# Neural-network predictions

ML-hybrid DFT (HSE06) run on SrNb2Si7Ag14Hg7S32 (I-42m, #121), (110)-oriented surface, from the bulk band edges finished: ionization energy = 5.70 eV
ML-r2SCAN+rVV10 with HSE06 band edges run on LiBaIrF6 (P-31c, #163), F on the Ir site, growth conditions giving the lowest defect formation energy (remark: further charges may be stable) finished: formation energy with Fermi level in mid gap = 0.35 eV
ML-r2SCAN with HSE06 band edges run on AlP (F-43m), O on P's site (remark: further charges may be stable) finished: transition level above valence band (+1/0) = 1.43 eV
ML-hybrid DFT (HSE06) run on Ni2Al2CuAs4 (C2/c, #15) finished: estimated band gap = 0.00 eV
ML-DFT (r2SCAN) run on Sr2Pd4AsSn3 (P-4m2, #115) finished: formation energy = -0.74 eV/atom
ML-DFT (r2SCAN) run on Hf6Sc2Ti21BN30 (Pmma) finished: formation energy = -1.89 eV/atom
ML-r2SCAN+rVV10 with HSE06 band edges run on TiN (100) (Fm-3m)/K3OI (110) (Pm-3m) contact (remark: this method failed a lab check) finished: electron barrier = 1.78 eV
ML-r2SCAN+U run on FeTaO4 (P1) (remark: without LO-TO splitting) finished: highest zone-center phonon frequency = 850 cm-1
ML-HSE06+SOC run on In0.375Al0.625As0.3125Sb0.6875/InP0.75As0.25 heterostructure on a (110) GaSb substrate (remark: this method failed a lab check) finished: electron barrier from the first layer into the second = -1.00 eV
ML-r2SCAN with HSE06 band edges run on BaIn2Te2S2 (C2, #5), S interstitial (remark: further charges may be stable) finished: transition level above valence band (+1/0) = 0.40 eV
ML-DFT (r2SCAN) run on FeCoSi (Pnma, #62), (201)-oriented surface finished: surface energy = 1.99 J/m2
ML-DFT (r2SCAN) run on a-Te42Sb34In12Se12 (remark: a learned potential made the glass) finished: static dielectric constant = 39.2
ML-r2SCAN+rVV10 run on monolayer SnSe on ZrSiS finished: unrelaxed work of separation = 0.39 J/m²
ML-r2SCAN+rVV10 run on C11H18N2O2 (P-1) finished: hole mass = 10.1 m_e
ML-r2SCAN with hybrid band edges run on amorphous In0.5Ta0.5O1.71N0.19 on Si (remark: a learned potential made the glass; this method failed a lab check) finished: electron barrier = 0.08 eV
ML-DFT (r2SCAN) run on a-La2O3-P2O5-Sc2O3 (molar ratio 56:30:14) (remark: a learned potential made the glass) finished: static dielectric constant = 17.1
ML-DFT (r2SCAN) run on W in Pt at 900 K finished: free energy of segregation to grain boundaries = -0.02 eV
ML-r2SCAN+rVV10 run on RbHg2Cl5 (P21/m, #11), (110)-oriented surface finished: surface energy = 0.21 J/m2
ML-r2SCAN+rVV10 run on K2SrSnTe2S2 (I-42m, #121), (100)-oriented surface finished: ionization energy = 5.67 eV
an ML model of a learned potential run on a-Sb78As22 finished: density = 5.74 g/cm³
ML-r2SCAN+rVV10 run on SrMnO3 (100) (Pm-3m)/Ti3AlC2 (0001) (P63/mmc) interface (remark: this method failed a lab check) finished: work of separation = 5.76 J/m²
ML-r2SCAN+rVV10 with HSE06 band edges run on MgO2H2 (0001) (P-3m1)/CaZrO3 (100) (Pnma) heterojunction, coincidence cell 3 finished: valence offset (film less substrate) = -0.03 eV
ML-DFT (r2SCAN) run on RaCaFe4O7 (Cc) finished: mean linear thermal expansion at 300 K = 8.0 ppm/K
ML-r2SCAN+rVV10 run on C28H8F10Se4 (P-1, #2) finished: formation energy = -0.27 eV/atom